Properties predicted by machine learning for possibly hypothetical materials (not simulated directly).

crystal & symmetry & method & remark & result \\
\hline
Hf2Pd on Ga2AsP(001) & - & ML-DFT-r2SCAN & - & interfacial energy 0.2 J/m² \\
ThAsPO$_{7}$ & P-1 & ML-DFT-r2SCAN & - & G-modulus 34 GPa \\
film of Ag(111) (Fm-3m) on YN(100) (Fm-3m) & - & ML-r2SCAN+rVV10 with HSE06 band edges & this method failed a lab check & Schottky barrier height for electrons -0.1 eV \\
ZnVMnLa$_{2}$O$_{7}$ & P-1 & ML-r2SCAN+U & - & predicted band gap 1.0 eV \\